Output of a DFT surrogate for known or invented materials (not simulated directly)

Scandium interstitial migration in GaScP2 (gallium scandium phosphide) (P-4m2, no. 115) (ion charge: 3, path: the easiest) was studied in ML-r2SCAN on a learned potential's paths, where its diffusion energy barrier equals 0.9 eV.
Within ML-r²SCAN, the (001) facet of La2LuO4 (lanthanum lutetium oxide) (I4/mmm, no. 139) is found to have an electron work function of 2.7 eV.
crystalline AlNb on a-ZrO2 was studied in ML-r²SCAN (remark: a learned potential made the glass; this method failed a lab check), where its EWF equals 3.7 eV.
CeCaZr3N6 (cerium calcium zirconium nitride) (P21/m, no. 11) was studied in ML-r2SCAN, quasi-harmonic to first order, where its mean linear thermal expansion coefficient at 300 K from r2SCAN equals 9 ppm/K.